Task: estimate the ML-r2SCAN+rVV10 result for La2 O1 Pb4 [Cmcm, No. 63].
Answer: calculated density 9.3 g/cm^3

Task: estimate the ML-r2SCAN result for the (021) surface of CsFeO2 [P21].
Answer: occupied surface-state energy relative to the VBM 0.455 eV

Q: What does ML-r2SCAN give for ordered Bi2Zr0.75Ti1.25O7 [P1, No. 1]?
A: The predicted energy gap including spin-orbit interaction is 2.69 eV.

Q: What does ML-r2SCAN+rVV10 with HSE06 band edges give for Bi2Se3(0001) [R-3m] on V2O5(001) [P2_1/m]?
A: The Ec(Bi2Se3) - Ec(V2O5) is -0.13 eV.

Q: What does ML-r2SCAN give for Au1 In2 Rh3 Zn4 [P-4m2, No. 115]?
A: The average sound velocity is 2.14 km s⁻¹.

Task: estimate the ML-r2SCAN result for B2 Be1 Fe2 Ti1 [P2/m, No. 10].
Answer: absolute spin polarisation at the Fermi level 2.2 %

Task: estimate the ML-r2SCAN result for Co1 Ru1 Y1 Zn2 [I-4m2, No. 119].
Answer: reflectance at a wavelength of 450 nm 54.5 %

Q: What does ML-r2SCAN give for H10 Mg3 Na4 [I4/mmm, No. 139]?
A: The DOS effective mass m*_DOS (holes) is 2.80 m_0.

Q: What does ML-r2SCAN give for Mg11 Rh1 Sr1 [C2/m, No. 12]?
A: The ⟨ε2^inter⟩ (800–2500 nm) is 50.6.

Task: estimate the ML-r2SCAN+rVV10 result for B20H12N2O4Pu [P-1].
Answer: elastic tensor component C33 51 GPa

Task: estimate the ML-r2SCAN result for LiPm2Fe3Ni3 [Cmcm] (remark: 4f moments left out).
Answer: absolute spin polarisation at the Fermi level 7.5 %

Task: estimate the ML-r2SCAN+U shifted to the HSE06 gap result for Ni1 O6 Se1 Sn1 [P4_2nm, No. 102].
Answer: n⊥c (λ = 589 nm) 2.13

Q: What does ML-r2SCAN give for Fe4 Pd7 Pt7 [Pbcn, No. 60]?
A: The electrical resistivity times electron mean free path (ρ·λ) for transport along the best axis is 11.3 ×10⁻¹⁶ Ω m².

Task: estimate the ML-r2SCAN result for C2 Cu1 Mg1 O6 [P2_1, No. 4].
Answer: minimum lattice thermal conductivity 1.74 W m⁻¹ K⁻¹

Q: What does ML-r2SCAN give for Sr2MgCo4Pd8 [C2/m]?
A: The elastic tensor component C13 is 71 GPa.

Q: What does ML-r2SCAN give for Ge2 Ir1 Mn1 Y1 [I-4m2, No. 119]?
A: The volume scaling exponent of the magnetic moment is 0.64.